## sulvanite-type Cu$_{3}$TaTe$_{4}$(100) deposited on cubic InP(100)
ML-r²SCAN+rVV10 results
remark: this method failed a lab check
work of separation: 0.91 J/m²

## Fm-3m ThN(100) on R-3c CaCO3(0001), fit 2
ML-r²SCAN+rVV10 results
remark: this method failed a lab check
work of separation: 1.01 J/m²